Estimated by a model fitted to DFT

We ran ML-estimated r²SCAN+rVV10 on orthorhombic CaTiO3(010) grown on orthorhombic FeP2(101) and found that its work of separation is 1.84 J/m².

When cubic K(110) grown on tetragonal CuAl2(110) is calculated with ML-estimated r²SCAN+rVV10, the work of separation is 1.13 J/m².

We ran ML-estimated r²SCAN+rVV10 on tetragonal Sr4P2O(001) grown on cubic BeS(100) and found that its work of separation is 2.1 J/m².

When rhombohedral Bi(0001) grown on hexagonal Hf5Ge3(10-11) is calculated with ML-estimated r²SCAN+rVV10, the work of separation is 1.45 J/m².

We ran ML-estimated r²SCAN+rVV10 on a film of Ir(001) on PdSi(111) (remark: this method has passed no lab check, and failed one on pairs that react) and found that its work of separation is 4.66 J/m².

We ran ML-estimated r²SCAN+rVV10 on hexagonal WC(10-10) grown on tetragonal Ca4P2O(001) (remark: this method failed a lab check: work of separation) and found that its work of separation is 1.22 J/m².

We ran ML-estimated r²SCAN+rVV10 on tetragonal Sn(110) grown on hexagonal WC(11-20) and found that its work of separation is 2.68 J/m².

We ran ML-estimated r²SCAN+rVV10 on C2/m Nb2Se(001) on P21/m TiS3(101) (remark: this method failed a lab check: work of separation) and found that its work of separation is 0.72 J/m².

When tetragonal Ba2ZrS4(001) grown on cubic MgS(100) is calculated with ML-estimated r²SCAN+rVV10, the work of separation is 0.48 J/m².

We ran ML-estimated r²SCAN+rVV10 on W(110) [Im-3m] grown on cubic Th(100) and found that its work of separation is 3.56 J/m².

When orthorhombic PtSi(101) grown on trigonal Ac2O3(01-11) is calculated with ML-estimated r²SCAN+rVV10 (remark: this method failed a lab check: work of separation), the work of separation is 1.46 J/m².

When Pnma IrGe(011) on Fd-3m Bi2Sn2O7(110) is calculated with ML-estimated r²SCAN+rVV10 (remark: this method failed a lab check: work of separation), the work of separation is 1.26 J/m².

When cubic V3Ge(100) grown on monoclinic Nb2Se3(10-1) is calculated with ML-estimated r²SCAN+rVV10, the work of separation is 1.97 J/m².

We ran ML-estimated r²SCAN+rVV10 on P213 PdGa(110) on I4/mcm SrS2(112) (remark: this method failed a lab check: work of separation) and found that its work of separation is 0.97 J/m².

We ran ML-estimated r²SCAN+rVV10 on cubic TaC(100) grown on cubic Ni(100) and found that its work of separation is 3.13 J/m².

When Fm-3m Rb2Te(110) on Cmc21 Rb2S3(100) is calculated with ML-estimated r²SCAN+rVV10, the work of separation is 0.33 J/m².

When trigonal La2O3(0001) grown on trigonal SrGeTeO6(11-20) is calculated with ML-estimated r²SCAN+rVV10, the work of separation is 1.68 J/m².

When trigonal SrMg2As2(0001) grown on trigonal Mg4Nb2O9(0001) is calculated with ML-estimated r²SCAN+rVV10, the work of separation is 1.12 J/m².

We ran ML-estimated r²SCAN+rVV10 on tetragonal TiH2(101) grown on tetragonal AgInSe2(103) (remark: this method failed a lab check: work of separation) and found that its work of separation is 1.04 J/m².

When orthorhombic AuSn4(001) grown on rhombohedral Bi2Te3(0001) is calculated with ML-estimated r²SCAN+rVV10 (remark: this method failed a lab check: work of separation), the work of separation is 0.37 J/m².

When a film of Ru(0001) on TaB(101) is calculated with ML-estimated r²SCAN+rVV10 (remark: this method has passed no lab check, and failed one on pairs that react), the work of separation is 4.63 J/m².

When cubic TmTl(110) grown on hexagonal GaN(11-20) is calculated with ML-estimated r²SCAN+rVV10 (remark: this method failed a lab check: work of separation), the work of separation is 1.94 J/m².

When hexagonal YCu5(10-10) grown on hexagonal Ti2GaN(0001) is calculated with ML-estimated r²SCAN+rVV10, the work of separation is 3.66 J/m².

We ran ML-estimated r²SCAN+rVV10 on a film of Au(001) on RuO2(101) (remark: this method has passed no lab check, and failed one on pairs that react) and found that its work of separation is 1.24 J/m².

When Pnnm CrB4(001) on I4/mcm Ni2B(211) is calculated with ML-estimated r²SCAN+rVV10, the work of separation is 4.26 J/m².

When cubic LaPt2(110) grown on orthorhombic LaAsTe(001) is calculated with ML-estimated r²SCAN+rVV10 (remark: this method failed a lab check: work of separation), the work of separation is 1.96 J/m².

We ran ML-estimated r²SCAN+rVV10 on cubic YZn(111) grown on rhombohedral Ga2O3(0001) (remark: this method failed a lab check: work of separation) and found that its work of separation is 3.7 J/m².

When cubic ZnTe(110) grown on orthorhombic NaMgF3(001) is calculated with ML-estimated r²SCAN+rVV10, the work of separation is 0.27 J/m².

We ran ML-estimated r²SCAN+rVV10 on cubic MgAu(110) grown on tetragonal AuI(001) (remark: this method failed a lab check: work of separation) and found that its work of separation is 0.39 J/m².

We ran ML-estimated r²SCAN+rVV10 on tetragonal Si3Ge(112) [diamond structure (110)] grown on cubic SrTiO3(110) and found that its work of separation is 1.85 J/m².

When a film of Pt(111) on TiC(110) is calculated with ML-estimated r²SCAN+rVV10 (remark: this method has passed no lab check, and failed one on pairs that react), the work of separation is 4.98 J/m².

We ran ML-estimated r²SCAN+rVV10 on cubic LaNi2(111) grown on tetragonal Ni3P(110) and found that its work of separation is 2.7 J/m².